rhombohedral Ni₃GaRhO₆ (R3m) was studied in ML-r2SCAN, where its second-order elastic constant C12 equals 157 GPa.
orthorhombic Sr₂MgIn₄Ga₂Cl (Imm2) was studied in ML-r2SCAN, where its reflectance at a wavelength of 450 nm equals 59.9 %.
Within ML-HSE06 + SOC, the MgS/InₓAl₁₋ₓP (x = 0.1875) interface (substrate: GaAs(001)) is found to have an estimated band gap of MgS of 4.50 eV.
orthorhombic HoErNi₈Ru₂ (Pbam) was studied in ML-r2SCAN, where its volume equals 13.4 A^3/atom.